Approximate values: calculated results with some random noise added.

The approximate hybrid DFT (HSE06) data give the metastable transition level ε(-2/-3) measured from the VBM for the O–Ge complex (Oᵢ–Ge_La) in hexagonal lanthanum oxide (remark: the host may rearrange around Ge_La–O_i(-3)) as 2.79 eV.
In the approximate hybrid DFT (HSE06) description of the Y–F complex (Y_Hf–F_O) in baddeleyite-type hafnium oxide, the transition level ε(0/-1) measured down from the CBM is 0.14 eV.
For sample 3 of the Si₀.₅Ge₀.₅/amorphous Ti₀.₅₀(Si,Ge)0.50 junction with Si replaced by P at site 1 of plane 1 (neighbour shell of 1 Ti, 1 Ge and 2 Si), the approximate HSE06 + spin-orbit coupling dopant segregation energy referenced to the bulk is about -1.2 eV.
Using approximate hybrid DFT (HSE06), we find that the migration energy in the (0 0 1) plane for interstitial Pd (Pdᵢ) diffusion in bulk 2H-tungsten diselenide (charge state 0) is about 0.17 eV.
System: the Ta–C complex (Ta_Hf–C_O) in ordered Hf₀.₅Zr₀.₅O₂ (#7, an ordered alloy); functional: approximate DFT (r2SCAN); relative energy of the most stable configuration found at 4.43 Å separation (q = -1, closest pair set to zero): 0.88 eV.
We report the approximate r²SCAN (VASP, unrelaxed, k points: 2) dopant segregation energy referenced to the bulk for P in a void of the film (site 2, with 3 Ti and 5 Si as neighbours) at a contact of amorphous Ti0.50Si0.50 on Si, sample 23 as 2.5 eV.
The entry for the Si/amorphous Ti₀.₅₀Si₀.₅₀ interface (sample 26) with P in place of Si at site 2 of layer 2 (neighboring atoms: 1 Ti and 4 Si) records the approximate HSE06 + spin-orbit coupling dopant segregation energy referenced to the bulk as about -0.55 eV.
Modelling S on O's site next to a vacancy of O in wurtzite ZnO (P63mc) with approximate DFT (r2SCAN), one finds that the relative energy of the most stable configuration found at 4.56 Å separation (q = +2, closest pair set to zero) is 0.23 eV.
The interface segregation energy E_seg with respect to bulk Ge obtained with approximate DFT (r2SCAN) for the Ge/Si(001) heterojunction with H incorporated interstitially at the interface (1.69×10¹⁴ per cm²) is about -0.22 eV.
